Surrogate-model predictions

Crystal & Functional & Remark & Interfacial work of separation [J m-2] \\
\hline
hexagonal HfB$_2$(0001)/trigonal Er$_2$O$_2$Se(0001) interface & estimated r²SCAN+rVV10 & this method failed a lab check: work of separation & 2.52 \\
Fm-3m TiC(100) on P21/c Ba2Bi2O5(100) & estimated r²SCAN+rVV10 & this method failed a lab check: work of separation & 0.83 \\
cubic Laves phase LuIr$_2$(100)/cementite-type Cr$_3$C(011) interface & estimated r²SCAN+rVV10 & - & 4.63 \\
tetragonal Co$_2$B(101)/orthorhombic Ni$_3$B(001) interface & estimated r²SCAN+rVV10 & - & 5.3 \\
Fm-3m HoS(100) on P21/c Bi2O3(10-1) & estimated r²SCAN+rVV10 & this method failed a lab check: work of separation & 1.31 \\
cubic ZrMo$_2$(111)/AlB2-type ThNi$_2$(10-11) interface & estimated r²SCAN+rVV10 & - & 4.11 \\
tetragonal AgLaOS(001)/orthorhombic SrHfO$_3$(010) interface & estimated r²SCAN+rVV10 & - & 1.44 \\
Fm-3m ScB12(110) on Imm2 Cu2GeTe3(010) & estimated r²SCAN+rVV10 & - & 1.76 \\
cubic BaMoO$_3$(110)/loellingite FeAs$_2$(010) interface & estimated r²SCAN+rVV10 & this method failed a lab check: work of separation & 0.96 \\
tetragonal FePt(101)/monoclinic SrSiO$_3$(11-1) interface & estimated r²SCAN+rVV10 & this method failed a lab check: work of separation & 0.77 \\
cubic Cu$_3$NbS$_4$(110)/orthorhombic perovskite NaMgF$_3$(001) interface & estimated r²SCAN+rVV10 & - & 0.66 \\
spinel ZnCr$_2$O$_4$(100)/tetragonal Bi$_2$O$_2$Te(103) interface & estimated r²SCAN+rVV10 & - & 1.46 \\
cubic Fe$_4$N(110)/trigonal Sb$_2$Te(0001) interface & estimated r²SCAN+rVV10 & - & 1.91 \\
cubic NiAl(110)/orthorhombic LaInO$_3$(100) interface & estimated r²SCAN+rVV10 & this method failed a lab check: work of separation & 1.68 \\
orthorhombic PtGe(101)/C49 ZrSi$_2$(021) interface & estimated r²SCAN+rVV10 & - & 2.68 \\
tetragonal MoO$_2$(101)/orthorhombic SrCO$_3$(100) interface & estimated r²SCAN+rVV10 & this method failed a lab check: work of separation & 1.31 \\
P4/mbm Ta3B2(111) on I41/amd Sn(110) & estimated r²SCAN+rVV10 & - & 2.71 \\
orthorhombic WP$_2$(010)/orthorhombic PbBr$_2$(001) interface & estimated r²SCAN+rVV10 & this method failed a lab check: work of separation & 0.3 \\
hexagonal Mg(0001)/monoclinic La$_2$Si$_2$O$_7$(011) interface & estimated r²SCAN+rVV10 & this method failed a lab check: work of separation & 0.86 \\
hexagonal VB$_2$(10-11)/tetragonal FePt(100) interface & estimated r²SCAN+rVV10 & - & 4.42 \\
P63/mmc Os(10-10) on Pnna SnWO4(010) & estimated r²SCAN+rVV10 & this method failed a lab check: work of separation & 1.38 \\
cubic FeNi$_3$(110)/corundum-type Cr$_2$O$_3$(01-12) interface & estimated r²SCAN+rVV10 & this method failed a lab check: work of separation & 1.98 \\
P4/nmm TaMoN(001) on R-3m Tl2O(0001) & estimated r²SCAN+rVV10 & this method failed a lab check: work of separation & 0.97 \\
D8m W$_5$Si$_3$(100)/cubic PtAl(100) interface & estimated r²SCAN+rVV10 & - & 3.11 \\